ML-r²SCAN with HSE06's shift gives a-Al0.36Ta0.34Y0.25Zn0.05O1.82 (remark: a learned potential made the glass; this method failed a lab check) a predicted Tauc gap of 5.04 eV.
ML-r²SCAN with HSE06's shift predicts that a-Te0.37Sb0.32Bi0.31 (remark: a learned potential made the glass; this method failed a lab check) has a predicted Tauc gap of 0.63 eV.
ML-r²SCAN with HSE06's shift gives a-Si0.7Ba0.28Ti0.02O1.72 (remark: a learned potential made the glass; this method failed a lab check) a predicted Tauc gap of 5.37 eV.
ML-r²SCAN with HSE06's shift predicts that a-La0.57Zr0.2Ti0.13Bi0.1O1.67 (remark: a learned potential made the glass; this method failed a lab check) has a predicted Tauc gap of 4.12 eV.
ML-r²SCAN with HSE06's shift predicts that a-Si0.51B0.42P0.07O1.82 (remark: a learned potential made the glass; this method failed a lab check) has a predicted Tauc gap of 8.10 eV.
ML-r²SCAN with HSE06's shift predicts that a-Zr0.65Hf0.21Al0.14O1.93 (remark: a learned potential made the glass; this method failed a lab check) has a predicted Tauc gap of 5.20 eV.
ML-r²SCAN with HSE06's shift gives a-Ga0.49B0.29Hf0.22O1.61 (remark: a learned potential made the glass; this method failed a lab check) a predicted Tauc gap of 4.92 eV.
ML-r²SCAN with HSE06's shift predicts that amorphous silicon germanium oxynitride (Ge/(Si+Ge) = 0.42, N/(N+O) = 0.83) (remark: a learned potential made the glass; this method failed a lab check) has a predicted Tauc gap of 3.86 eV.
ML-r²SCAN with HSE06's shift predicts that amorphous La89Ca11 oxynitride with 64% N (remark: a learned potential made the glass; this method failed a lab check) has a predicted Tauc gap of 2.49 eV.
ML-r²SCAN with HSE06's shift gives a-Si0.59Mg0.21K0.2O1.49 (remark: a learned potential made the glass; this method failed a lab check) a predicted Tauc gap of 6.01 eV.
ML-r²SCAN with HSE06's shift predicts that amorphous Fe61Si34Ca5 oxide (remark: a learned potential made the glass; this method failed a lab check) has a predicted Tauc gap of 4.26 eV.
ML-r²SCAN with HSE06's shift predicts that a-Si0.82Mg0.09P0.09O1.95 (remark: a learned potential made the glass; this method failed a lab check) has a predicted Tauc gap of 7.34 eV.
ML-r²SCAN with HSE06's shift predicts that a-Ta0.6Hf0.21Te0.19O2.3 (remark: a learned potential made the glass; this method failed a lab check) has a predicted Tauc gap of 4.40 eV.
ML-r²SCAN with HSE06's shift gives amorphous Si67B24Al6Ba3 oxynitride with 21% N (remark: a learned potential made the glass; this method failed a lab check) a predicted Tauc gap of 5.76 eV.
ML-r²SCAN with HSE06's shift predicts that a-Zr0.65Y0.28Si0.07O1.86 (remark: a learned potential made the glass; this method failed a lab check) has a predicted Tauc gap of 5.23 eV.
ML-r²SCAN with HSE06's shift predicts that a-Si0.69Mg0.14Al0.08Sr0.09O1.73 (remark: a learned potential made the glass; this method failed a lab check) has a predicted Tauc gap of 6.57 eV.
ML-r²SCAN with HSE06's shift gives amorphous Si45Ta38La17 oxynitride with 39% N (remark: a learned potential made the glass; this method failed a lab check) a predicted Tauc gap of 3.71 eV.
ML-r²SCAN with HSE06's shift gives a-Te0.5Sb0.36S0.14 (remark: a learned potential made the glass; this method failed a lab check) a predicted Tauc gap of 0.76 eV.
ML-r²SCAN with HSE06's shift predicts that a-B0.59Si0.24Ca0.17O1.54 (remark: a learned potential made the glass; this method failed a lab check) has a predicted Tauc gap of 7.16 eV.
ML-r²SCAN with HSE06's shift gives amorphous Si57Cr43 oxide (remark: a learned potential made the glass; this method failed a lab check) a predicted Tauc gap of 4.14 eV.
ML-r²SCAN with HSE06's shift predicts that amorphous Pb50Si26Te24 oxide (remark: a learned potential made the glass; this method failed a lab check) has a predicted Tauc gap of 3.64 eV.
ML-r²SCAN with HSE06's shift gives a-Te0.48Se0.37Ge0.15 (remark: a learned potential made the glass; this method failed a lab check) a predicted Tauc gap of 0.89 eV.
ML-r²SCAN with HSE06's shift gives a-Ta0.48Bi0.41Ti0.11O2.04 (remark: a learned potential made the glass; this method failed a lab check) a predicted Tauc gap of 4.01 eV.
ML-r²SCAN with HSE06's shift predicts that a-Te0.63Al0.31Bi0.06O1.81 (remark: a learned potential made the glass; this method failed a lab check) has a predicted Tauc gap of 3.78 eV.
ML-r²SCAN with HSE06's shift predicts that a-Ge0.58Si0.16Ga0.14Se0.12 (remark: a learned potential made the glass; this method failed a lab check) has a predicted Tauc gap of 0.74 eV.
ML-r²SCAN with HSE06's shift gives amorphous Ta43Hf37Zr15Ti5 oxide (remark: a learned potential made the glass; this method failed a lab check) a predicted Tauc gap of 4.67 eV.
ML-r²SCAN with HSE06's shift predicts that amorphous silicon barium oxynitride (Ba/(Si+Ba) = 0.17, N/(N+O) = 0.14) (remark: a learned potential made the glass; this method failed a lab check) has a predicted Tauc gap of 5.70 eV.
ML-r²SCAN with HSE06's shift predicts that a-Si0.64B0.29P0.07O1.89 (remark: a learned potential made the glass; this method failed a lab check) has a predicted Tauc gap of 8.12 eV.
ML-r²SCAN with HSE06's shift predicts that a-B0.58Ca0.33Si0.09O1.38 (remark: a learned potential made the glass; this method failed a lab check) has a predicted Tauc gap of 6.83 eV.
ML-r²SCAN with HSE06's shift gives a-Al0.49Si0.31P0.2O1.86 (remark: a learned potential made the glass; this method failed a lab check) a predicted Tauc gap of 6.71 eV.
ML-r²SCAN with HSE06's shift gives a-B0.5Al0.34Ba0.16O1.42 (remark: a learned potential made the glass; this method failed a lab check) a predicted Tauc gap of 6.56 eV.
ML-r²SCAN with HSE06's shift predicts that amorphous P58Nb34Bi8 oxide (remark: a learned potential made the glass; this method failed a lab check) has a predicted Tauc gap of 4.24 eV.